Estimates, from a fitted model

For each compound: ML-estimated band gap [eV]; ML-estimated Debye temperature [K]; ML-estimated formation enthalpy [eV/atom]; ML-estimated volume per atom [Å³ per atom]; ML-estimated thermal conductivity [W/(m K)]
Ba4B11O20Cl = 6.47, 402, -2.93, 12.54, 2.50
Zr0.45Ti0.55S2.92 = 1.35, 320, -1.44, 19.23, 3.36
Cs2MnCl4 = 5.08, 171, -2.06, 32.2, 0.83
Cr0.84La1.16FeO4 = 1.99, 433, -2.77, 12.18, 2.70
Tb4TiS4O4 = 0.97, 335, -3.03, 17.37, 1.69
PrNb0.4Ta0.6O4 = 4.15, 409, -3.49, 13.40, 1.98
CuGaMg2S4 = 3.11, 350, -1.21, 20.5, 3.33
MoRb4O5 = 3.60, 201, -2.00, 20.7, 0.95